Within ML-DFT (r2SCAN), Cl6 Ir1 Li1 Na1 [P-31c] is found to have an electron band mass of 11.5 m0. Cs1 F4 Hg1 [P1] was studied in ML-DFT (r2SCAN), where its electron band mass equals 10.1 m0. Within ML-DFT (r2SCAN), W2SeS3 [P63/mmc] is found to have an electron band mass of 0.55 m0. Within ML-r2SCAN+U, Co1 Cu1 O7 P2 [P4_2/mnm] is found to have an electron band mass of 9.2 m0. LiSr2SiCl [P63/mmc] was studied in ML-r2SCAN+rVV10, where its electron band mass equals 0.36 m0. ordered CdSi0.5Sn0.5As0.25P1.75 [C2/m] was studied in ML-r2SCAN+rVV10, without spin-orbit coupling, over all directions, where its electron band mass equals 0.154 m0. Within ML-r2SCAN+rVV10, F6 Ge2 Sr1 [C2/m] is found to have an electron band mass of 0.96 m0. Within ML-r2SCAN+rVV10, H12 N2 O3 Tl14 [P2_1/c] is found to have an electron band mass of 0.39 m0. Cr7 Fe1 Li28 O31 Pt1 [Cmcm] was studied in ML-r2SCAN+U, where its electron band mass equals 16.9 m0. Ba15 O11 Rb6 Se7 [Immm] was studied in ML-r2SCAN+rVV10, where its electron band mass equals 0.56 m0. Within ML-r2SCAN+rVV10, H6 Na2 O6 Pd1 [Pbcm] is found to have an electron band mass of 1.53 m0. Within ML-r2SCAN+rVV10, Br8 Hg3 Rb2 [C2/m] is found to have an electron band mass of 0.52 m0. Within ML-DFT (r2SCAN), Lu1 O2 Rb1 [R-3m] is found to have an electron band mass of 0.54 m0. Al4 Cd1 I1 La3 O15 [P-1] was studied in ML-r2SCAN+U, where its electron band mass equals 0.88 m0. Ni4 O9 Ta2 [C2/m] was studied in ML-r2SCAN+U, where its electron band mass equals 5.7 m0. Within ML-r2SCAN+D4, without spin-orbit coupling, K3SbS4 [I41md] is found to have an electron band mass of 0.91 m0. Ba1 Na2 O8 W2 [R-3] was studied in ML-r2SCAN+rVV10, where its electron band mass equals 3.3 m0. Within ML-r2SCAN+U, C1 O3 Ti1 [R-3c] is found to have an electron band mass of 2.08 m0. Within ML-r2SCAN+U+rVV10, NaPuCl4 [P4/mmm] is found to have an electron band mass of 12.3 m0. Within ML-DFT (r2SCAN), O6 Rb1 Se1 V1 [P2_12_12_1] is found to have an electron band mass of 3.9 m0. Within ML-r2SCAN+U, Mg3NiFe2Sc2Mo4O16 [P2/m] is found to have an electron band mass of 12.3 m0. Within ML-HSE06 + spin-orbit coupling, ordered Hg0.125Zn0.875Te [F-43m] is found to have an electron band mass of 0.112 m0. Within ML-r2SCAN, without spin-orbit coupling, over all directions, Ge1 In2 S4 [C2/m] is found to have an electron band mass of 0.31 m0. S1 Se1 [Fddd] was studied in ML-r2SCAN+rVV10, where its electron band mass equals 0.83 m0. MgReN3 [Cmme] was studied in ML-DFT (r2SCAN), where its electron band mass equals 0.94 m0. Ac2 Ca1 O6 Pt1 [P2_1/c] was studied in ML-DFT (r2SCAN), where its electron band mass equals 1.59 m0. K2CuCl4 [Cmce] was studied in ML-r2SCAN+rVV10, where its electron band mass equals 4.6 m0. Al2 N4 Sr3 [Pnna] was studied in ML-DFT (r2SCAN), where its electron band mass equals 0.37 m0. Within ML-DFT (r2SCAN), BiSnO2F [P21/m] is found to have an electron band mass of 0.60 m0. Within ML-r2SCAN+rVV10, C2H12Cl6N6Pb [C2/c] is found to have an electron band mass of 0.97 m0. Within ML-r2SCAN+rVV10, NaC5H3O2N4·2H2O [P1] is found to have an electron band mass of 3.5 m0. F7 Ga1 K2 Na1 Tl1 [R-3] was studied in ML-DFT (r2SCAN), where its electron band mass equals 1.14 m0.